Machine-learning estimates, not calculations

formula; space group; system; theory; remark; result
zinc-blende GaAs; -; W atom occupying a Ga site next to a Li atom at an interstitial site; ML-predicted HSE06; shallow levels aren't counted; transition level for +1/0 relative to the VBM 0.91 eV
monoclinic HfO2; -; As on O's site next to Cd on Hf's site; ML-HSE06; -; E_B (neutral) 4.26 eV
wurtzite GaN; -; Fe interstitial beside a Cr_i interstitial; ML-predicted HSE06; -; binding energy of the neutral pair 0.77 eV
beta-Ga2O3; -; nearest-neighbour configuration of an extra Mn atom between lattice sites and a vacancy left by a missing Ga atom; ML-predicted HSE06; -; complex binding energy, v_Ga(-3) + Mn_i(+2) → v_Ga–Mn_i(-1) 4.22 eV
zinc-blende SiGe; F-43m; complex of a Be atom occupying a Si site and a K atom at an interstitial site, an ordered alloy; surrogate HSE06; -; binding energy (positive if they attract) (Be_Si(-2) + K_i(+1) → Be_Si–K_i(-1)) 0.85 eV
diamond cubic Si; Fd-3m; interstitial Co next to interstitial vanadium (V, which isn't a vacancy); ML-estimated hybrid DFT (HSE06); -; binding energy (positive if they attract) (Co_i(+1) + vanadium_i(0) → Co_i–vanadium_i(+1)) 0.59 eV
Sc2O3; Ia-3; W migration by the interstitial mechanism, bixbyite, charge 0; ML-predicted HSE06; -; migration enthalpy 1.99 eV
tetragonal ZrO2; -; interstitial Hf atom [+4]; ML-predicted r2SCAN; -; rate-limiting migration barrier 2.76 eV